Machine-learning estimates (not simulated directly)

NaSbSe4Zn (I-4), (101) surface plane / ML-r2SCAN+rVV10 / specific surface energy 0.34 J m⁻²